Predictions of a model fitted to DFT for known or invented materials (not simulated directly):

ML-r²SCAN run on tetragonal Na2CaLa2Pd (I-4m2, no. 119) finished: interband ε_2 at 1.25 eV = 23.1
ML-r²SCAN and HSE06 run on hexagonal BaPbBrF10 (P6_3mc, no. 186) finished: maximum energy harvesting figure of merit = 0.33 GPa
ML-r²SCAN run on tetragonal CdZnS2 (P-4m2, no. 115) finished: energy of cohesion = 2.97 eV/atom
ML-r²SCAN run on monoclinic Sr6PmAl3Cu3Sb3 (P2_1/m, no. 11) finished: daylight transmission at 10 nm thickness = 34.9 %